Predictions of a model fitted to DFT for known or invented materials (not first-principles results).

- NbZnF6 [P42/m], Zn/F site exchange, charge: 0: ML-DFT-r2SCAN swap energy ΔE_swap for two nearby atoms 3.85 eV